Machine-learning estimates for possibly hypothetical materials (not calculations).

According to ML-r²SCAN, Ga1 Mn5 Zn4 in P4/mmm has an electrical resistivity times electron mean free path (ρ·λ) for transport along the best axis of 11.7 ×10⁻¹⁶ Ω m². At the ML-r²SCAN level, La1 W4 in I4/mmm shows an electrical resistivity times electron mean free path (ρ·λ) for transport along the best axis of 10.7 ×10⁻¹⁶ Ω m². According to ML-r²SCAN, Co6 Si1 Zn1 in P4/mmm has an electrical resistivity times electron mean free path (ρ·λ) for transport along the best axis of 9.1 ×10⁻¹⁶ Ω m². At the ML-r²SCAN level, Cu2 Sn1 Y2 in P4/mbm shows an electrical resistivity times electron mean free path (ρ·λ) for transport along the best axis of 12.8 ×10⁻¹⁶ Ω m². According to ML-r²SCAN, Au1 Ir2 La5 in I4/mcm has an electrical resistivity times electron mean free path (ρ·λ) for transport along the best axis of 22.5 ×10⁻¹⁶ Ω m². According to ML-r²SCAN, Y6AlS5 in C2/m has an electrical resistivity times electron mean free path (ρ·λ) for transport along the best axis of 18.5 ×10⁻¹⁶ Ω m². At the ML-r²SCAN level, Ba5AgAl2 in I4/mcm shows an electrical resistivity times electron mean free path (ρ·λ) for transport along the best axis of 39.1 ×10⁻¹⁶ Ω m². According to ML-r²SCAN, Ba6 Pt1 Y1 in Amm2 has an electrical resistivity times electron mean free path (ρ·λ) for transport along the best axis of 47.1 ×10⁻¹⁶ Ω m². At the ML-r²SCAN level, Au1 N1 Sc3 in Cmcm shows an electrical resistivity times electron mean free path (ρ·λ) for transport along the best axis of 15.2 ×10⁻¹⁶ Ω m². According to ML-r²SCAN, Mg3 Mo8 V1 in Immm has an electrical resistivity times electron mean free path (ρ·λ) for transport along the best axis of 9.3 ×10⁻¹⁶ Ω m². According to ML-r²SCAN, Ba1 Mg4 Ni5 in P4/mmm has an electrical resistivity times electron mean free path (ρ·λ) for transport along the best axis of 12.6 ×10⁻¹⁶ Ω m². At the ML-r²SCAN level, Al1 Co2 Ti2 in P4/mbm shows an electrical resistivity times electron mean free path (ρ·λ) for transport along the best axis of 12.8 ×10⁻¹⁶ Ω m². At the ML-r2SCAN+U level, La4 O10 Zn3 in I4/mmm shows an electrical resistivity times electron mean free path (ρ·λ) for transport along the best axis of 28.7 ×10⁻¹⁶ Ω m². At the ML-r²SCAN level, Li5 Pt1 Zr1 in P4/mmm shows an electrical resistivity times electron mean free path (ρ·λ) for transport along the best axis of 14.7 ×10⁻¹⁶ Ω m². At the ML-r²SCAN level, Au1 Cu9 Ni3 in C2/m shows an electrical resistivity times electron mean free path (ρ·λ) for transport along the best axis of 9.0 ×10⁻¹⁶ Ω m². At the ML-r²SCAN level, ErHfSiNi9 in Aem2 shows an electrical resistivity times electron mean free path (ρ·λ) for transport along the best axis of 12.9 ×10⁻¹⁶ Ω m².